# Predictions of a model fitted to DFT for materials that may not exist

Crystal & Symmetry & Case & Theory & Remark & Result \\
\hline
ThO$_2$(110) (Fm$\bar{3}$m) on CuAlO$_2$(01$\bar{1}$2) (R$\bar{3}$m) & - & - & ML-r²SCAN+rVV10 & this method failed a lab check & work of interfacial separation 0.99 J/m² \\
rhombohedral tellurium (Te) & No. 148 & $\mathrm{N_{Te}}$, at the allowed chemical potentials that minimize its formation energy & ML-r²SCAN+rVV10 with HSE06 band edges & further charges may be stable & defect formation enthalpy with the Fermi energy at midgap 3.44 eV \\
orthorhombic dicalcium silicate (Ca$_2$SiO$_4$) & No. 62 & $\mathrm{La_{Ca}}$, at the allowed chemical potentials that minimize its formation energy & ML-r²SCAN with HSE06 band edges & further charges may be stable & defect formation enthalpy with the Fermi energy at midgap -0.87 eV \\
ZnO(10$\bar{1}$0) contacted by TaCr$_2$ & - & - & ML-r²SCAN with HSE06 band edges & this method failed a lab check & φ$_{Bn}$ -0.10 eV \\